Values estimated by a neural network

ML-HSE06 run on ordered MgSe₀.₂S₀.₈ (I4/mmm, tetragonal), Cl-on-S substitution (Cl_{S}) (remark: further charges may be stable) finished: trap level Et − Ev (+/0) = 3.50 eV
ML-r2SCAN+rVV10 run on monolayer WSSe (S side down) on Al(100) finished: rigid work of separation = 0.39 J/m2
ML-r2SCAN+U run on La₃AcCu₂O₈ (P4mm, tetragonal) finished: estimated electronic band gap = 0.88 eV
ML-r2SCAN+rVV10 run on YAlTeO₆ (P3̄1c, trigonal) finished: estimated electronic band gap = 4.48 eV
ML-r2SCAN run on Li3MnNp2S6 (C2/m) finished: estimated electronic band gap = 0.51 eV
ML-r2SCAN run on YCo9Si4 (I4/mcm), (301) surface finished: work function = 4.17 eV
ML-r2SCAN with HSE06 band edges run on BaCa2Si2O7 (Cmcm), Ba vacancy, in the growth that favours it most (remark: further charges may be stable) finished: formation energy ΔEf with the Fermi level at the center of the bandgap = 0.61 eV
ML-r2SCAN+rVV10 with HSE06 band edges run on monolayer SnO on Al(111) (remark: this method failed a lab check) finished: electron barrier height = 1.57 eV